TbNbRu2 (P4/mmm, tetragonal) was studied in ML-DFT-r2SCAN, where its R(633 nm) equals 56 %.

LaNiO3 (Pnma) was studied in ML-DFT-r2SCAN, where its R(633 nm) equals 22 %.

LiV5S2 (Immm, orthorhombic) was studied in ML-DFT-r2SCAN, where its R(633 nm) equals 53 %.

V2MoWNO (P21/c, monoclinic) was studied in ML-DFT-r2SCAN, where its R(633 nm) equals 57 %.

In2Al3Te6 (C2/m, monoclinic) was studied in ML-r²SCAN+rVV10, where its R(633 nm) equals 33 %.

Within ML-DFT-r2SCAN, BiRhHfO6 (P312, trigonal) is found to have a R(633 nm) of 15 %.

Within ML-r²SCAN+rVV10, Y7CdGa16 (Amm2, orthorhombic) is found to have a R(633 nm) of 62 %.

FeSn3Ga2 (P4/mmm, tetragonal) was studied in ML-DFT-r2SCAN, where its R(633 nm) equals 72 %.

NiPdSi2 (Pmc21, orthorhombic) was studied in ML-DFT-r2SCAN, where its R(633 nm) equals 48 %.

Within ML-DFT-r2SCAN, Zn3In2 (R-3m, rhombohedral) is found to have a R(633 nm) of 87 %.

TiGaSi (Fdd2) was studied in ML-DFT-r2SCAN, where its R(633 nm) equals 51 %.

Within ML-DFT-r2SCAN, Y2VPd3 (P63/mmc, hexagonal) is found to have a R(633 nm) of 57 %.

Within ML-DFT-r2SCAN, Zr2Ni9Bi (P4/mmm, tetragonal) is found to have a R(633 nm) of 62 %.

Within ML-DFT-r2SCAN, Y3TiN4 (Pm-3m, cubic) is found to have a R(633 nm) of 16 %.

N2IrPt (R-3m) was studied in ML-DFT-r2SCAN, where its R(633 nm) equals 50 %.

Y3Zr2V2RuRh (Cmcm, orthorhombic) was studied in ML-DFT-r2SCAN, where its R(633 nm) equals 55 %.

Within ML-DFT-r2SCAN, TmPd2Cu (Fm-3m) is found to have a R(633 nm) of 54 %.

Within ML-DFT-r2SCAN, CaAuAl (P-6m2, hexagonal) is found to have a R(633 nm) of 66 %.

Within ML-DFT-r2SCAN, Ba2MgPt4Sb3 (P-4m2, tetragonal) is found to have a R(633 nm) of 50 %.

Within ML-DFT-r2SCAN, GaNi5Pt4 (P4/mmm, tetragonal) is found to have a R(633 nm) of 68 %.

Within ML-DFT-r2SCAN, BaSr7Ga16Co8Pd8 (Pc) is found to have a R(633 nm) of 56 %.

RhCuPd2 (I4/mmm, tetragonal) was studied in ML-DFT-r2SCAN, where its R(633 nm) equals 73 %.

Within ML-DFT-r2SCAN, ZrMn2Sn (Cmcm, orthorhombic) is found to have a R(633 nm) of 51 %.

Within ML-DFT-r2SCAN, Zr3Sb (Pnma) is found to have a R(633 nm) of 54 %.